According to ML-r²SCAN, trigonal Sn₂AlRa₃O₉ (P3̄m1) has a predicted E_gap of 0.00 eV.
At the ML-r²SCAN level, Sr3Y on amorphous Al2O3 (remark: a learned potential made the glass; this method failed a lab check) shows an effective work function of the metal on the dielectric of 3.27 eV.
At the ML-r²SCAN level, Ge as a dilute alloying solute in hexagonal Zr (P6₃/mmc) shows a solution energy relative to the elemental solute of -1.07 eV.
At the ML-r²SCAN level, orthorhombic Mo₂NbSm(010) (Pnma) shows a surface energy of 1.86 J m⁻².
At the ML-r2SCAN+rVV10 level, the Ta-terminated TaB₂ (0001) (aluminium diboride structure)–Cu (111) interface (remark: this method failed a lab check) shows an interface separation energy of 4.43 J m⁻².
According to an ML model of the study of adsorption in HSE06 (starting from r2SCAN's structures), tetragonal Y₅GeNi₄(001) (I4/m) has an energy of hydrogen adsorption with the Heyd–Scuseria–Ernzerhof (HSE06) functional of -0.84 eV.
According to ML-r2SCAN+rVV10, the Si-terminated La₂SiO₅ (010) (X1 oxyorthosilicate structure)–Os (0001) interface (remark: this method failed a lab check) has an interface separation energy of 1.10 J m⁻².
According to ML-r2SCAN+rVV10, single-layer WSSe (S side down) on a Cu (100) electrode has an unrelaxed work of separation W_sep of 0.96 J m⁻².
According to ML-r²SCAN, Mg/Ti site exchange in rhombohedral Ti₄ZrMgP₈Se₂₄O₇ (R3̄) (charge: 0) has an E_f (close antisite pair) of 1.15 eV.
According to ML-r²SCAN, a dilute Ti solute in Ni (P4132) has a solution energy relative to the elemental solute of -1.37 eV.
According to ML-r2SCAN+U and HSE06, triclinic LiRhPO₄F (P1̄) has a total (electronic + ionic) dielectric constant of 7.2.
According to ML-HSE06, on the structure from r2SCAN, rhombohedral ErO₃H₃ (R3̄) has an optical dielectric constant ε_∞ calculated with HSE06 of 2.84.
At the ML-r2SCAN+rVV10 with HSE06 band edges level, P-4m2 InGaP2(100) [zincblende (110)] on I41/a SrAu2O4(112) shows a VBM of InGaP₂ relative to SrAu₂O₄ of 1.34 eV.
At the ML-r²SCAN level, a-Al₀.₄₃Si₀.₃₃Sc₀.₂₄O₀.₆₆₆N₀.₆₆₆ (remark: a learned potential made the glass) shows a static dielectric constant ε_0 of 11.6.
At the ML-r²SCAN level, a Tc₃Rh electrode on a-ZrO₂ (remark: a learned potential made the glass) shows an unrelaxed work of separation of 2.46 J m⁻².
According to ML-HSE, P on Te's site in In2AgTe5Mo3PSe3 (I-4m2) (remark: further charges may be stable) has a (0/−) acceptor level above the valence band of 0.24 eV.
According to ML-r²SCAN, NiPd6Au2 (Fmmm) has a plasma frequency ω_p of 5.54 eV.
According to ML-HSE, trigonal Hf₂YKTe₂O₁₂ (P3̄) has an ε_inf of 3.12.
According to ML-r2SCAN, quasi-harmonic to first order, orthorhombic FeCeLaC₃ (Pmmn) has a direction-averaged linear expansion coefficient α_L(300 K) computed with the r2SCAN functional of 7.9 ppm/°C.
According to ML-HSE06 with spin–orbit coupling, Hg₀.₅₆₂₅Zn₀.₁₂₅Mg₀.₃₁₂₅Se₀.₆₂₅Te₀.₃₇₅/In₀.₂₅Al₀.₇₅As₀.₆₂₅Sb₀.₃₇₅, coherently strained to (001)-oriented InP (remark: this method failed a lab check) has a VBM of Hg₀.₅₆₂₅Zn₀.₁₂₅Mg₀.₃₁₂₅Se₀.₆₂₅Te₀.₃₇₅ relative to In₀.₂₅Al₀.₇₅As₀.₆₂₅Sb₀.₃₇₅ of -0.24 eV.
According to ML-r²SCAN, a-Si₂₅Sb₃₉Se₃₆ (remark: a learned potential made the glass) has a static dielectric constant ε_0 of 17.0.
At the ML-r2SCAN+rVV10 level, hexagonal AlPdSr (P6₃/mmc) shows a predicted E_gap of 0.00 eV.
According to ML-DD-r2SCANH with spin-orbit coupling, hexagonal Ca₉Sr₄Ba₂Si₆P₁₈ (P6₃mc) has a predicted E_gap of 1.48 eV.
According to ML-HSE, monoclinic VHfSe₄ (P2/m) has a predicted E_gap of 0.00 eV.
At the ML-r2SCAN+rVV10 level, CrMo2Se12I3 (P3m1) shows an electron effective mass of 2.38 m₀.
According to ML-HSE, Cd(H2PO3)2·H2O (P-1) has a predicted E_gap of 6.83 eV.
At the ML-GGA-PBEsol level, hexagonal Ti₄InN₃ (P6₃/mmc) shows a shear elastic modulus of 140 GPa.
At the ML-r²SCAN level, cubic CdIrNaH₆(331) (F4̄3m) (from the bulk band edges) shows an ionisation energy of 6.17 eV.
According to ML-r²SCAN, the (001) surface of V3MoB4 (Pmm2) has a surface energy of 3.67 J m⁻².
At the ML-r²SCAN level, hexagonal In₃IrSr₃Si₂ (P6̄2m) shows a plasma frequency ω_p of 3.33 eV.
At the ML-r²SCAN level, monoclinic Cu₂(CH₄N₂S)(CN)₂ (P2₁) shows a compression modulus of 25.4 GPa.
According to ML-HSE06 with spin–orbit coupling, InAs₁₋ₓSbₓ (x = 0.125)/AlₓGa₁₋ₓSb (x = 0.6875), coherently strained to (001)-oriented In₀.₁₂₅Al₀.₈₇₅Sb (remark: this method failed a lab check) has a VBM of InAs₀.₈₇₅Sb₀.₁₂₅ relative to Al₀.₆₈₇₅Ga₀.₃₁₂₅Sb of -0.14 eV.